Calculated results with some random noise added

1. polar orthorhombic HfO2 (Pca21), lanthanum dopant on a hafnium site neighboring an yttrium dopant on a hafnium site (La_Hf–Y_Hf): approximate hybrid DFT (HSE06) ε(2−/0) − E_v 1.23 eV
2. monoclinic ZrO2 (P21/c), F on O's site next to interstitial F: approximate hybrid DFT (HSE06) (remark: F_O–F_i(+2) can rearrange into a lower defect; F_O–F_i can rearrange into a lower defect) ε(+/2+) − E_v -0.02 eV
3. GaN, cadmium dopant on a gallium site neighboring a manganese dopant on a gallium site (Cd_Ga–Mn_Ga): approximate hybrid DFT (HSE06) ε(−/0) − E_v 0.81 eV
4. 4H-SiC, chlorine dopant on a carbon site neighboring a missing carbon atom (Cl_C–v_C): approximate hybrid DFT (HSE06) (remark: Cl_C–v_C(+1) has rearranged away from the named sites) ε(+/2+) − E_v 1.2 eV
5. α-quartz SiO2, gallium dopant on a silicon site neighboring a nitrogen dopant on an oxygen site (Ga_Si–N_O): approximate hybrid DFT (HSE06) ε(−/0) − E_v 2.38 eV
6. zinc-blende SiGe, boron dopant on a silicon site neighboring a missing silicon atom (B_Si–v_Si), ordered arrangement of the alloy atoms: approximate hybrid DFT (HSE06) (remark: B_Si–v_Si can rearrange into a lower defect) ε(2−/−) − E_v 0.8 eV
7. α-Al2O3, carbon dopant on an aluminum site neighboring a silicon dopant on an aluminum site (C_Al–Si_Al): approximate hybrid DFT (HSE06) (remark: C_Al–Si_Al(-2) has rearranged away from the named sites; the host may rearrange around C_Al–Si_Al(-2); C_Al–Si_Al(-3) has rearranged away from the named sites; the host may rearrange around C_Al–Si_Al(-3)) ε(3−/2−) − E_v 6.45 eV
8. bixbyite Sc2O3, missing oxygen atom neighboring hydrogen in an interstitial position (v_O–H_i): approximate hybrid DFT (HSE06) (remark: the atom fills the vacancy) ε(0/+) − E_v 5.48 eV
9. wurtzite AlN (P63mc), Zn on Al's site next to interstitial H: approximate hybrid DFT (HSE06) ε(2−/0) − E_v 3.71 eV
10. Si, hydrogen in an interstitial position neighboring oxygen in an interstitial position (H_i–O_i): approximate hybrid DFT (HSE06) ε(−/+) − E_v 0.67 eV
11. β-Si3N4, oxygen dopant on a nitrogen site neighboring a missing nitrogen atom (O_N–v_N): approximate hybrid DFT (HSE06) ε(0/2+) − E_v 2.39 eV
12. hexagonal BN, carbon dopant on a nitrogen site neighboring a magnesium dopant on a boron site (C_N–Mg_B): approximate hybrid DFT (HSE06) (remark: C_N–Mg_B(-1) has rearranged away from the named sites; C_N–Mg_B(-2) has rearranged away from the named sites) ε(2−/−) − E_v 2.34 eV
13. ZrHfO4 (Pc), magnesium dopant on a hafnium site neighboring an yttrium dopant on a zirconium site (Mg_Hf–Y_Zr), ordered arrangement of the alloy atoms: approximate hybrid DFT (HSE06) ε(3−/−) − E_v 1.51 eV